# Predictions of a model fitted to DFT for materials that may not exist

1. LaInO₃(100) (Pnma)/PbZrO₃(001) (Pbam) interface: ML-r2SCAN+rVV10 (remark: this method failed a lab check) work of separation 1.9 J/m2
2. Ba2MgSe3 in Pnma, Mg migration by the vacancy mechanism, charge: 2, path: the easiest: ML-r2SCAN on a learned potential's paths migration energy 1.7 eV
3. tetragonal Mg₃(SO₄)₂(SeO₄) in I4₁/amd, (001) surface: ML-r2SCAN ionization potential (IP) 8.0 eV
4. ScCeSb in P4/nmm, (001) surface: ML-RPBE DFT (RPBE) adsorption energy for C* 2.9 eV